Estimated by a model fitted to DFT

Calculations on body-centered cubic Ta(110) on top of B2 YbIn(110) with ML-r2SCAN+rVV10 yield a work of separation of 2.92 J/m^2.
With ML-r2SCAN+rVV10, we obtain for hexagonal Nb$_3$Te$_4$(10$\bar{1}$0) on top of cubic LaPb$_3$(100) a work of separation of 1.15 J/m^2.
With ML-r2SCAN+rVV10, we obtain for rhombohedral Ti$_2$O$_3$(11$\bar{2}$0) on top of tetragonal TaMoN(001) a work of separation of 2.07 J/m^2.
With ML-r2SCAN+rVV10, we obtain for Fm-3m Pt(110) on P63/mmc Zr(10-10) a work of separation of 6.22 J/m^2.
Calculations on tetragonal Sn(101) on top of β-ThCl$_4$(101) with ML-r2SCAN+rVV10 (remark: this method failed a lab check: work of separation) yield a work of separation of 0.22 J/m^2.
With ML-r2SCAN+rVV10, we obtain for the rutile-type ZnF$_2$(110)–Rh(111) interface (remark: this method failed a lab check: a work of adhesion's change between two substrates) a work of separation of 0.77 J/m^2.
With ML-r2SCAN+rVV10, we obtain for cubic ScAs(100) on top of β-Co(110) a work of separation of 2.26 J/m^2.
Calculations on orthorhombic Hf$_3$AlN(010) on top of hexagonal Sm(0001) with ML-r2SCAN+rVV10 yield a work of separation of 2.88 J/m^2.